Estimated by a model fitted to DFT

Within surrogate r2SCAN+rVV10, hexagonal Hf(0001)/cubic Ta(100) is found to have a work of separation of 4 J m⁻². cubic VN(100)/cubic NaI(100) was studied in surrogate r2SCAN+rVV10 (remark: this method failed a lab check: work of separation), where its work of separation equals 0.3 J m⁻². rhombohedral MgPdF6(01-12)/monoclinic SnNb2O6(100) was studied in surrogate r2SCAN+rVV10, where its work of separation equals 1.6 J m⁻². trigonal IrGe4(10-11)/cubic NaI(100) was studied in surrogate r2SCAN+rVV10 (remark: this method failed a lab check: work of separation), where its work of separation equals 0.4 J m⁻². rhombohedral CaCN2(01-12)/cubic Ca2Ta2O7(110) was studied in surrogate r2SCAN+rVV10, where its work of separation equals 0.9 J m⁻². Within surrogate r2SCAN+rVV10, Sc(0001)/TaC(001) (remark: this method has passed no lab check, and failed one on pairs that react) is found to have a work of separation of 3.1 J m⁻². Within surrogate r2SCAN+rVV10, Pd(111)/HfGeO4(112) (remark: this method failed a lab check: a work of adhesion's change between two substrates) is found to have a work of separation of 1.6 J m⁻². cubic Cu3Au(111)/hexagonal HfB2(0001) was studied in surrogate r2SCAN+rVV10, where its work of separation equals 4.3 J m⁻². P21/m Ta2Se3(10-1) on Pm-3n Mo3Ga(110) was studied in surrogate r2SCAN+rVV10, where its work of separation equals 2.1 J m⁻². tetragonal NiSi3P4(100)/cubic KI(110) was studied in surrogate r2SCAN+rVV10, where its work of separation equals 0.3 J m⁻². Within surrogate r2SCAN+rVV10, P4/mmm CoPt(100) on Cmcm Al2TiO5(011) (remark: this method failed a lab check: work of separation) is found to have a work of separation of 1 J m⁻². Within surrogate r2SCAN+rVV10, AgMg(110)/PbO(001) (remark: this method failed a lab check: a work of adhesion's change between two substrates) is found to have a work of separation of 0.5 J m⁻². Pm-3m YbPd(111) on Fd-3m ZrMo2(111) was studied in surrogate r2SCAN+rVV10, where its work of separation equals 3.7 J m⁻². Within surrogate r2SCAN+rVV10, P63/mmc MgMoN2(0001) on Pna21 CdP2(110) is found to have a work of separation of 1.6 J m⁻². Within surrogate r2SCAN+rVV10, Ce(111)/B-terminated Mo2B(001) (remark: this method has passed no lab check, and failed one on pairs that react) is found to have a work of separation of 3.4 J m⁻². P4/mmm TiAlN2(001) [rock salt (100)] on I4/mcm CoSn2(101) was studied in surrogate r2SCAN+rVV10, where its work of separation equals 1.6 J m⁻².